intermetallic ScAuGa (P-6m2)
functional: ML-r2SCAN meta-GGA
square root of the mean-square Fermi velocity: 6.00 ×10⁵ m/s

Sr21La6O26 (R3m)
functional: ML-r2SCAN meta-GGA
square root of the mean-square Fermi velocity: 4.51 ×10⁵ m/s

intermetallic Y3Ni2Cu4 (C2/m)
functional: ML-r2SCAN meta-GGA
square root of the mean-square Fermi velocity: 4.45 ×10⁵ m/s

intermetallic Hf6TlNb2 (P-62m)
functional: ML-r2SCAN meta-GGA
square root of the mean-square Fermi velocity: 2.58 ×10⁵ m/s

intermetallic ScAuPd2 (P4/mmm)
functional: ML-r2SCAN meta-GGA
square root of the mean-square Fermi velocity: 5.65 ×10⁵ m/s

Sc4V2SiPC2 (P3m1)
functional: ML-r2SCAN meta-GGA
square root of the mean-square Fermi velocity: 2.70 ×10⁵ m/s

Cr2OsSi3 (P63/mmc)
functional: ML-r2SCAN meta-GGA
square root of the mean-square Fermi velocity: 2.81 ×10⁵ m/s

intermetallic Nb5V4Rh (P4/mmm)
functional: ML-r2SCAN meta-GGA
square root of the mean-square Fermi velocity: 3.34 ×10⁵ m/s

intermetallic Ti2Ta5 (C2/m)
functional: ML-r2SCAN meta-GGA
square root of the mean-square Fermi velocity: 3.17 ×10⁵ m/s

lanthanum zinc chromium germanide LaZn2CrGe (P4/nmm)
functional: ML-r2SCAN meta-GGA
square root of the mean-square Fermi velocity: 4.01 ×10⁵ m/s

K2Na3CaFe4B7 (P42/n)
functional: ML-r2SCAN meta-GGA
square root of the mean-square Fermi velocity: 1.63 ×10⁵ m/s

Ba3Al2Ge2 (C2/m)
functional: ML-r2SCAN meta-GGA
square root of the mean-square Fermi velocity: 3.59 ×10⁵ m/s

calcium thorium germanide CaTh4Ge6 (P-6m2)
functional: ML-r2SCAN meta-GGA
square root of the mean-square Fermi velocity: 3.18 ×10⁵ m/s

Al8In3Ga24Sn (C2/m)
functional: ML-r2SCAN meta-GGA
square root of the mean-square Fermi velocity: 8.0 ×10⁵ m/s

intermetallic ScTiAl6 (P4/mmm)
functional: ML-r2SCAN meta-GGA
square root of the mean-square Fermi velocity: 6.73 ×10⁵ m/s

Ni5SbP (P4/mmm)
functional: ML-r2SCAN meta-GGA
square root of the mean-square Fermi velocity: 3.52 ×10⁵ m/s

Ti3MnAl2Co2Pb2 (Cm)
functional: ML-r2SCAN meta-GGA
square root of the mean-square Fermi velocity: 2.27 ×10⁵ m/s

CuPdTiS3 (P21/m)
functional: ML-r2SCAN meta-GGA
square root of the mean-square Fermi velocity: 2.38 ×10⁵ m/s

Ca7Se6 (P21/m)
functional: ML-r2SCAN meta-GGA
square root of the mean-square Fermi velocity: 2.46 ×10⁵ m/s

ZnCu3Mn3RuO12 (R-3)
functional: ML-r2SCAN+U
square root of the mean-square Fermi velocity: 1.88 ×10⁵ m/s

intermetallic La3Ni3In8 (C2/m)
functional: ML-r2SCAN meta-GGA
square root of the mean-square Fermi velocity: 3.71 ×10⁵ m/s

La6GaTe5 (C2/m)
functional: ML-r2SCAN+rVV10
square root of the mean-square Fermi velocity: 5.43 ×10⁵ m/s

hafnium zinc tin nitride Hf4ZnSnN2 (P-6m2)
functional: ML-r2SCAN meta-GGA
square root of the mean-square Fermi velocity: 5.53 ×10⁵ m/s

AgPbSbTe3 (Imm2)
functional: ML-r2SCAN+rVV10
square root of the mean-square Fermi velocity: 4.07 ×10⁵ m/s

intermetallic Ca3Pd8Cu (R3m)
functional: ML-r2SCAN meta-GGA
square root of the mean-square Fermi velocity: 3.86 ×10⁵ m/s

barium zirconium zinc phosphide Ba10Zr3Zn3P9 (P4/nmm)
functional: ML-r2SCAN+rVV10
square root of the mean-square Fermi velocity: 2.52 ×10⁵ m/s

intermetallic Sr2RhZn3Pt4 (C2/m)
functional: ML-r2SCAN meta-GGA
square root of the mean-square Fermi velocity: 4.04 ×10⁵ m/s

intermetallic Y2FeNi2 (Pnma)
functional: ML-r2SCAN meta-GGA
square root of the mean-square Fermi velocity: 2.03 ×10⁵ m/s

intermetallic Zn3OsAg (P-1)
functional: ML-r2SCAN meta-GGA
square root of the mean-square Fermi velocity: 5.51 ×10⁵ m/s

intermetallic NbCoNi4 (F-43m)
functional: ML-r2SCAN meta-GGA
square root of the mean-square Fermi velocity: 2.51 ×10⁵ m/s

intermetallic Ba3Pd3Ni (C2/m)
functional: ML-r2SCAN meta-GGA
square root of the mean-square Fermi velocity: 2.97 ×10⁵ m/s

intermetallic Sr3In2Al4 (Pbam)
functional: ML-r2SCAN meta-GGA
square root of the mean-square Fermi velocity: 4.45 ×10⁵ m/s